{"compound": "NaSc3Cr2O8", "space_group": "P-3m1", "method": "ML-DFT-r2SCAN", "conduction-band effective mass [m_e]": 2.32}
{"compound": "C36H34Cl4O4", "space_group": "P-1, triclinic", "method": "ML-r2SCAN+rVV10", "conduction-band effective mass [m_e]": 7.2}